Surrogate-model predictions (not calculations)

compound  functional  remark  modulus of elasticity [GPa]
amorphous ZrO2–Na2O (85.1 mol% ZrO2, 14.9 mol% Na2O)  ML-r²SCAN+rVV10  a learned potential made the glass  108